Approximate values from a learned model for materials that may not exist (not calculations):

When Ca2 H1 N1 in Fd-3m, cubic is calculated with ML-r²SCAN, the ionic dielectric constant ε_ion is 10.8.
We ran ML-r²SCAN on SrTmInO4 in Pmc21 and found that its ionic dielectric constant ε_ion is 12.0.